Estimates for ideal, clean interfaces

crystal & functional & remark & work of separation [J/m²] \\
\hline
P4/mmm PdHg(110) on I4/mmm NbPd3(112) & ML-estimated r2SCAN+rVV10 & - & 2.9 \\
film of PtTe(0001) [R-3m] on PdSi(101) [Pnma] & ML-estimated r2SCAN+rVV10 & - & 1.2 \\
film of YB2(10-10) [P6/mmm] on BiGaO3(001) [Pcca] & ML-estimated r2SCAN+rVV10 & this method failed a lab check: work of separation & 2.1 \\
film of MgCu2(100) [Fd-3m] on ZrTe2(0001) [P-3m1] & ML-estimated r2SCAN+rVV10 & - & 1.1 \\
film of CoGa3(001) [P4_2/mnm] on Ag(100) [Fm-3m] & ML-estimated r2SCAN+rVV10 & - & 2.1 \\
film of NbP(001) [I4_1md] on Ca2Ge(100) [Pnma] & ML-estimated r2SCAN+rVV10 & this method failed a lab check: work of separation & 1.9 \\
R-3m PdCoO2(0001) on Cmcm YGe(001) & ML-estimated r2SCAN+rVV10 & - & 3.9 \\
R-3m PdCoO2(01-12) on Pnma YCuS2(100) & ML-estimated r2SCAN+rVV10 & this method failed a lab check: work of separation & 1.6 \\
Pnnm Ti2Se(010) on P-3m1 La2O3(0001) & ML-estimated r2SCAN+rVV10 & this method failed a lab check: work of separation & 1.9 \\
Ga(010) in contact with C40-type TaSi2(11−21) & ML-estimated r2SCAN+rVV10 & this method has passed no lab check, and failed one on pairs that react & 2.2 \\
CuZn(110) in contact with TiSi2(001) (C49 type) & ML-estimated r2SCAN+rVV10 & this method has passed no lab check, and failed one on pairs that react & 2.6 \\
Im-3m Cs(110) on P6/mmm YB2(10-11) & ML-estimated r2SCAN+rVV10 & - & 0.7 \\